Estimates for ideal, clean interfaces

Q: What does estimated r2SCAN+rVV10 give for Zn₂V₂O₇ (110) covered by TaAs (001) (remark: this method failed a lab check: work of separation)?
A: The work of separation per unit area is 2.78 J/m^2.

Q: What does estimated r2SCAN+rVV10 give for Pm-3m TbHg(100) on Fm-3m Ir(100)?
A: The work of separation per unit area is 4.83 J/m^2.

Task: estimate the estimated r2SCAN+rVV10 result for the tetragonal zirconia-structured HfO₂ (101)–Ca (111) interface (remark: this method failed a lab check: a work of adhesion's change between two substrates).
Answer: interface separation energy 1.06 J/m^2

Task: estimate the estimated r2SCAN+rVV10 result for the tetragonal zirconia-structured HfO₂ (001)–Ca (111) interface (remark: this method failed a lab check: a work of adhesion's change between two substrates).
Answer: interface separation energy 1.5 J/m^2

Task: estimate the estimated r2SCAN+rVV10 result for Pt (111) covered by SrSn (001).
Answer: work of separation per unit area 2.7 J/m^2

Q: What does estimated r2SCAN+rVV10 give for PdS₂ (001) covered by hexagonal YSi₂ (10-10) (remark: this method failed a lab check: work of separation)?
A: The work of separation per unit area is 0.8 J/m^2.

Q: What does estimated r2SCAN+rVV10 give for Nb₅Se₄ (100) covered by NdTe (100)?
A: The work of separation per unit area is 0.54 J/m^2.

Task: estimate the estimated r2SCAN+rVV10 result for Zr₅Ge₃ (0001) covered by Rh (110).
Answer: work of separation per unit area 5.54 J/m^2

Task: estimate the estimated r2SCAN+rVV10 result for hexagonal CuAlO₂ (11-20) covered by WC (11-20) (remark: this method failed a lab check: work of separation).
Answer: work of separation per unit area 2.53 J/m^2

Q: What does estimated r2SCAN+rVV10 give for Gd₂Ti₂O₇ (100) covered by TiTc (100) (remark: this method failed a lab check: work of separation)?
A: The work of separation per unit area is 1.77 J/m^2.

Q: What does estimated r2SCAN+rVV10 give for Cmce Ga(100) on R-3m Al4C3(0001) (remark: this method failed a lab check: work of separation)?
A: The work of separation per unit area is 0.84 J/m^2.

Q: What does estimated r2SCAN+rVV10 give for Li₂CN₂ (101) covered by Ni₃B (001) (remark: this method failed a lab check: work of separation)?
A: The work of separation per unit area is 1.12 J/m^2.

Q: What does estimated r2SCAN+rVV10 give for CaCl₂ (110) covered by Ag (100) (remark: this method failed a lab check: work of separation)?
A: The work of separation per unit area is 0.41 J/m^2.

Q: What does estimated r2SCAN+rVV10 give for the Li₂CO₃ (001)–Ru (0001) interface (remark: this method failed a lab check: a work of adhesion's change between two substrates)?
A: The interface separation energy is 0.46 J/m^2.

Q: What does estimated r2SCAN+rVV10 give for Pm-3m SmRh(100) on Fd-3m Y2Ti2O7(110) (remark: this method failed a lab check: work of separation)?
A: The work of separation per unit area is 1.87 J/m^2.

Q: What does estimated r2SCAN+rVV10 give for LaZn₅ (11-21) covered by LaPb₃ (100)?
A: The work of separation per unit area is 1.76 J/m^2.